Surrogate-model predictions

## h-boron nitride, complex of B-site Y and a missing N atom
estimated hybrid DFT (HSE06) results
remark: shallow levels aren't counted
trap level E_t − E_v (+/0): 2.89 eV

## α-Al2O3 (R-3c), O on Al's site next to P on O's site
ML-predicted hybrid DFT (HSE06) results
remark: shallow levels aren't counted
trap level E_t − E_v (-/2-): 4.5 eV

## monoclinic ZrO2 (P21/c), N on O's site next to interstitial O
surrogate hybrid DFT (HSE06) results
remark: shallow levels aren't counted
trap level E_t − E_v (-/3-): 2.89 eV

## zircon (ZrSiO4), complex of Zr-site P and Zr-site Y
estimated hybrid DFT (HSE06) results
remark: shallow levels aren't counted
trap level E_t − E_v (0/2-): 4.89 eV

## α-quartz GeO2 (P3121), Li on Ge's site next to Ta on Ge's site
ML-estimated hybrid DFT (HSE06) results
remark: shallow levels aren't counted
trap level E_t − E_v (0/-): 2.68 eV

## wurtzite AlN (P63mc), Re on Al's site next to Sr on Al's site
ML-hybrid DFT (HSE06) results
remark: shallow levels aren't counted
trap level E_t − E_v (0/-): 3.82 eV

## zinc blende indium phosphide, complex of In-site Mg and In-site Na
ML-predicted hybrid DFT (HSE06) results
remark: shallow levels aren't counted
trap level E_t − E_v (-/2-): 0.49 eV

## α-quartz silica (P3221), complex of Si-site P and O-site Se
ML-hybrid DFT (HSE06) results
remark: shallow levels aren't counted
trap level E_t − E_v (+/-): 5.51 eV